compound & symmetry & case & functional & remark & result \\
\hline
Zr2CoZn & P4/mmm & - & ML-DFT (r2SCAN) & - & plasma frequency 3.03 eV \\
RbCu$_{4}$S$_{3}$ & P4/mmm & - & ML-DFT (PBEsol) & - & intrinsic resistivity at 300 K 76 uOhm cm \\
CaTcO$_{3}$ & Pnma & $\mathrm{V_{O}}^{0}$, O-rich limit & ML-DFT (r2SCAN) & - & energy of formation 4.87 eV \\
AgScSe$_{2}$ & R$\bar{3}$m & (01$\bar{1}$2) surface plane, from the bulk band edges & ML-hybrid DFT (HSE06) & - & VBM depth below vacuum 5.96 eV \\
crystalline Zr3ScN4 on amorphous Al2O3 with 7 O/nm² between them & - & - & ML-DFT (r2SCAN) & a learned potential made the glass & unrelaxed work of separation 4.13 J m⁻² \\
MgBr$_{2}$(0001) [P$\bar{3}$m1] on a NiSi$_{2}$(110) [Fm$\bar{3}$m] substrate & - & - & ML-r²SCAN+rVV10 & this method failed a lab check & work of separation 0.24 J m⁻² \\
Cr(110) on Hf-terminated SrHfO$_{3}$(101) & - & - & ML-r²SCAN+rVV10 & this method failed a lab check & work of separation 1.87 J m⁻² \\
Cr$_{2}$O$_{3}$(01$\bar{1}$2) [R$\bar{3}$c] on a CuInS$_{2}$(110) [I$\bar{4}$2d] substrate & - & - & ML-r²SCAN+rVV10 & this method failed a lab check & work of separation 0.84 J m⁻² \\
Re(10$\bar{1}$0) [P6$_{3}$/mmc] on a KMgF$_{3}$(100) [Pm$\bar{3}$m] substrate & - & - & ML-r²SCAN+rVV10 & this method failed a lab check & work of separation 0.81 J m⁻² \\
Nb3Fe10Ga7 & Immm & (015) surface & ML-DFT (r2SCAN) & - & specific surface energy 1.93 J m⁻² \\
Zn$_{0.81}$B$_{0.14}$Ga$_{0.03}$Ge$_{0.02}$O$_{1.105}$ glass & - & - & ML-r²SCAN+rVV10 & a learned potential made the glass & volumetric mass density 5.05 g/cm3 \\
RbYU$_{2}$O$_{8}$ & R$\bar{3}$m & $\mathrm{U_{Rb}}$, under the most favorable growth conditions for the defect & ML-r²SCAN with HSE06 band edges & further charges may be stable & formation energy (E$_{F}$ = E$_{g}$/2) -0.04 eV \\